Estimates, from a fitted model

Columns: ML-estimated shear sound velocity [km/s]; ML-estimated thermal conductivity λ [W m⁻¹ K⁻¹]; ML-estimated energy of formation [eV atom⁻¹]
TbCr0.96Co0.04Sb is 2.30 2.44 -0.69
Ti3AlN2 is 5.2 11.6 -1.44
ErInNi is 2.01 14.0 -0.54
Nb2InN [P63/mmc] is 3.14 17.5 -0.71
Na3YbZn2Bi2Sb is 1.59 0.96 -0.51
Zr1.12Ir0.196Rh0.784Sb0.9 is 2.70 6.8 -1.04
In0.1Ga0.9 is 1.92 39.9 -0.04
Tl4Si5S12 is 1.64 1.08 -0.76
Tl2.88SbAu0.12Se4 [I-42m] is 1.07 0.326 -0.28
Sr3Cr2(SiO4)3 is 4.14 3.70 -3.13
YEr2As3 is 2.80 3.26 -1.62
Al2(FeGe)3 is 3.43 3.90 -0.22
MnVGa0.6FeSi0.4 is 3.79 11.2 -0.33
V2MgC is 4.50 32.1 -0.39